Compound, Functional, Remark, Hole barrier from the first layer into the second [eV]
In₀.₁₈₇₅Ga₀.₈₁₂₅As₀.₆₂₅Sb₀.₃₇₅/In₀.₆₈₇₅Al₀.₂₅Ga₀.₀₆₂₅As₀.₉₃₇₅Sb₀.₀₆₂₅ heterojunction on a (001) InP substrate, ML-HSE06+SOC, this method failed a lab check, 0.3
GaAs₀.₈₇₅P₀.₁₂₅/GaAs₀.₃₇₅Sb₀.₆₂₅ heterojunction on a (110) GaAs substrate, ML-HSE06+SOC, this method failed a lab check, -0.9
Al₀.₇₅Ga₀.₂₅As₀.₁₈₇₅P₀.₈₁₂₅/In₀.₁₂₅Ga₀.₈₇₅P heterojunction on a (001) GaP substrate, ML-HSE06+SOC, this method failed a lab check, -0.3
Si₀.₆₈₇₅Ge₀.₃₁₂₅/Si₀.₂₈₁₂₅Ge₀.₇₁₈₇₅ heterojunction on a (001) Si₀.₇₅Ge₀.₂₅ substrate, ML-HSE06+SOC, this method failed a lab check, -0.4
InAs/In0.4375Al0.5625As0.75Sb0.25 on InP(001), ML-HSE06+SOC, this method failed a lab check, 0.1
In₀.₆₂₅Ga₀.₃₇₅As₀.₁₈₇₅P₀.₈₁₂₅/In₀.₁₂₅Al₀.₇₅Ga₀.₁₂₅As₀.₆₂₅Sb₀.₃₇₅ heterojunction on a (001) InP substrate, ML-HSE06+SOC, this method failed a lab check, -0.3
In₀.₁₈₇₅Al₀.₀₆₂₅Ga₀.₇₅As/Al₀.₈₁₂₅Ga₀.₁₈₇₅As₀.₇₅Sb₀.₂₅ heterojunction on a (001) GaAs substrate, ML-HSE06+SOC, this method failed a lab check, 0.0
InAs₀.₉₃₇₅Sb₀.₀₆₂₅/In₀.₁₂₅Al₀.₈₇₅As₀.₁₂₅Sb₀.₈₇₅ heterojunction on a (001) InAs substrate, ML-HSE06+SOC, this method failed a lab check, -0.2
In₀.₂₅Al₀.₅₆₂₅Ga₀.₁₈₇₅As/AlAs₀.₆₂₅P₀.₃₇₅ heterojunction on a (001) In₀.₃₇₅Ga₀.₆₂₅As substrate, ML-HSE06+SOC, this method failed a lab check, 0.2
In₀.₇₅Al₀.₂₅As/In₀.₂₅Ga₀.₇₅Sb heterojunction on a (001) InAs substrate, ML-HSE06+SOC, this method failed a lab check, -0.8
In0.5625Al0.4375P/GaP0.5625Sb0.4375 on AlP(001), ML-HSE06+SOC, this method failed a lab check, -1.1
In₀.₂₅Ga₀.₇₅N/In₀.₁₂₅Al₀.₁₈₇₅Ga₀.₆₈₇₅N heterojunction on a (0001) GaN substrate, ML-HSE06+SOC, this method failed a lab check, 0.3
In0.875Ga0.125As/In0.6875Al0.1875Ga0.125P on InP(001), ML-HSE06+SOC, this method failed a lab check, 0.5
AlAs0.4375P0.5625/Al0.5625Ga0.4375As on GaSb(001), ML-HSE06+SOC, this method failed a lab check, -0.3
In₀.₃₁₂₅Ga₀.₆₈₇₅As₀.₃₁₂₅Sb₀.₆₈₇₅/In₀.₅₆₂₅Al₀.₄₃₇₅Sb heterojunction on a (110) GaSb substrate, ML-HSE06+SOC, this method failed a lab check, -0.2
MgS₀.₄₃₇₅Te₀.₅₆₂₅/Hg₀.₃₇₅Zn₀.₀₆₂₅Cd₀.₅₆₂₅Se heterojunction on a (001) Hg₀.₄₃₇₅Mg₀.₅₆₂₅Se substrate, ML-HSE06+SOC, this method failed a lab check, -0.1
GaAs0.5Sb0.5/In0.6875Ga0.3125As0.3125P0.6875 on InP(001), ML-HSE06+SOC, this method failed a lab check, 0.6
In0.25Al0.75As/MgS0.25Se0.75 on GaAs(001), ML-HSE06+SOC, this method failed a lab check, 1.7
GaN/In₀.₀₆₂₅Al₀.₉₃₇₅N heterojunction on a (101̄0) GaN substrate, ML-HSE06+SOC, this method failed a lab check, 0.5
Al₀.₂₅Ga₀.₇₅P₀.₃₁₂₅Sb₀.₆₈₇₅/CdS₀.₃₁₂₅Te₀.₆₈₇₅ heterojunction on a (001) Zn₀.₃₁₂₅Mg₀.₆₈₇₅Te substrate, ML-HSE06+SOC, this method failed a lab check, 0.8
MgS₀.₈₇₅Se₀.₁₂₅/Al₀.₂₅Ga₀.₇₅As heterojunction on a (110) AlP substrate, ML-HSE06+SOC, this method failed a lab check, -2.3
In₀.₁₈₇₅Al₀.₅₆₂₅Ga₀.₂₅As/In₀.₁₈₇₅Al₀.₇₅Ga₀.₀₆₂₅As₀.₉₃₇₅Sb₀.₀₆₂₅ heterojunction on a (001) InP substrate, ML-HSE06+SOC, this method failed a lab check, 0.0
In₀.₉₃₇₅Ga₀.₀₆₂₅As/Al₀.₅₆₂₅Ga₀.₄₃₇₅Sb heterojunction on a (001) GaSb substrate, ML-HSE06+SOC, this method failed a lab check, -0.3
Zn₀.₁₈₇₅Cd₀.₈₁₂₅Se/Zn₀.₅Mg₀.₅Se₀.₅Te₀.₅ heterojunction on a (110) InP substrate, ML-HSE06+SOC, this method failed a lab check, -0.2
In₀.₅Ga₀.₅As/In₀.₀₆₂₅Ga₀.₉₃₇₅Sb heterojunction on a (110) Al₀.₃₇₅Ga₀.₆₂₅P substrate, ML-HSE06+SOC, this method failed a lab check, -1.0
In₀.₂₅Al₀.₇₅P/GaP heterojunction on a (001) GaAs substrate, ML-HSE06+SOC, this method failed a lab check, -0.5
In₀.₂₅Ga₀.₇₅Sb/GaSb heterojunction on a (001) InAs₀.₈₇₅P₀.₁₂₅ substrate, ML-HSE06+SOC, this method failed a lab check, 0.1
In₀.₉₃₇₅Ga₀.₀₆₂₅As₀.₅₆₂₅Sb₀.₄₃₇₅/AlAs₀.₃₁₂₅Sb₀.₆₈₇₅ heterojunction on a (001) In₀.₈₇₅Al₀.₁₂₅As substrate, ML-HSE06+SOC, this method failed a lab check, 0.4
Si/InAs₀.₉₃₇₅P₀.₀₆₂₅ heterojunction on a (001) Si₀.₈₇₅Ge₀.₁₂₅ substrate, ML-HSE06+SOC, this method failed a lab check, -0.7
GaN/In₀.₀₆₂₅Al₀.₁₈₇₅Ga₀.₇₅N heterojunction on a (101̄0) ZnO substrate, ML-HSE06+SOC, this method failed a lab check, 0.1
In₀.₄₃₇₅Ga₀.₅₆₂₅As/GaP heterojunction on a (001) AlAs₀.₅₅Sb₀.₄₅ substrate, ML-HSE06+SOC, this method failed a lab check, 0.1
In₀.₅Ga₀.₅As₀.₃₁₂₅P₀.₆₈₇₅/In₀.₁₈₇₅Al₀.₈₁₂₅As₀.₇₅Sb₀.₂₅ heterojunction on a (001) In₀.₆₂₅Al₀.₃₇₅As substrate, ML-HSE06+SOC, this method failed a lab check, 0.0